Estimates, from a fitted model

# ML-estimated Debye temperature θ_D [K]; ML-estimated formation enthalpy [eV/atom]; ML-estimated highest phonon frequency [cm⁻¹]; ML-estimated thermal conductivity κ [W/(m K)]; ML-estimated average atomic volume [Å³ per atom]
Ba5In4Te4S6.85O0.15 = 180, -1.5, 390, 0.60, 31.4
MnPd2Te2 (P21/m) = 170, -0.45, 210, 5.6, 20.7
Gd<sub>2</sub>Ga<sub>17</sub> = 270, -0.31, 250, 18, 18.76
CuPd2Au = 250, -0.12, 200, 130, 14.56
SrCoSn<sub>3</sub> (I4mm, #107) = 220, -0.40, 220, 15, 24.1
Nb<sub>4.293</sub>V<sub>0.477</sub>Te<sub>4</sub> = 250, -0.46, 280, 2.1, 22.2
SiGePt = 300, -0.41, 370, 21, 16.44
V<sub>4</sub>W = 340, -0.04, 280, 38, 14.17
Ba0.3La0.7Rh2 = 200, -0.55, 230, 13, 19.21
Er4Si2Se3O7 (I41/amd) = 350, -3.1, 850, 2.6, 14.93
BaCuSn = 200, -0.45, 170, 5.3, 29.7
LuSbNi<sub>2</sub> (Fm-3m, #225) = 280, -0.66, 200, 17, 16.02
Sc<sub>2.25</sub>Yb<sub>0.75</sub>RhC<sub>4</sub> = 490, -0.61, 960, 8, 11.95
Rh<sub>1.0584</sub>Ir<sub>0.0216</sub>Ge = 330, -0.58, 280, 9, 14.79
K<sub>0.2</sub>Na<sub>0.8</sub>B<sub>5.67</sub> = 870, -0.16, 1300, 33, 10.06
NbFe2B2 = 660, -0.53, 690, 29, 9.97
Sr0.25Ca0.75Fe2As2 = 260, -0.61, 280, 2.5, 17.86
TmSiAl<sub>3</sub> = 380, -0.39, 380, 26, 18.50
Gd2La = 160, -0.07, 120, 6.9, 34.3
ZnTiNi<sub>2</sub>Pd<sub>2</sub> = 340, -0.47, 290, 19, 13.47
Os<sub>0.125</sub>Co<sub>1.125</sub>Si (P2<sub>1</sub>3, #198) = 540, -0.45, 460, 6.5, 11.19
anti-PbCl2-type Cs<sub>2</sub>Se = 110, -1.3, 110, 0.68, 44.0
Rb<sub>2</sub>As<sub>3</sub> = 160, -0.47, 280, 0.9, 35.1
Ca<sub>5</sub>Mn<sub>3</sub>PbO<sub>13</sub> = 500, -2.5, 720, 1.9, 11.43